Task: estimate the ML-r2SCAN with HSE06's shift result for amorphous Sn87N13 oxide (remark: a learned potential made the glass; this method failed a lab check).
Answer: predicted E_g (Tauc) 2.4 eV

Q: What does ML-r2SCAN give for DyZnB4 (P6/mmm)?
A: The bulk resistivity at room temperature is 14 μΩ cm.

Q: What does ML-r2SCAN with HSE06 band edges give for In on W's site in In2WO6 (Pmn21) (remark: further charges may be stable)?
A: The donor level (+/0) above E_v is 1.0 eV.

Q: What does ML-HSE06 with spin–orbit coupling give for AlP/In0.25Al0.25Ga0.5P on GaP(001) (remark: this method failed a lab check)?
A: The conduction band offset (In0.25Al0.25Ga0.5P relative to AlP) is 0.4 eV.

Q: What does ML-r2SCAN on a learned potential's paths give for diffusion of interstitial La in LaBeSi2 (P-3m1) (path: the easiest)?
A: The E_mig is 1.1 eV.

Task: estimate the ML-r2SCAN result for Be2B24C (C222) (temperature: 300).
Answer: average LTC at 300 K excluding isotope scattering, from r2SCAN Boltzmann transport calculations 47 W/(m K)

Task: estimate the ML-r2SCAN result for a MoP/BP(001) Schottky junction.
Answer: γ_int 1.7 J/m2

Q: What does ML-r2SCAN give for AlCr on an amorphous ZrO2 substrate, interfacial oxygen 4.5 nm⁻² (remark: a learned potential made the glass; this method failed a lab check)?
A: The effective work function is 3.7 eV.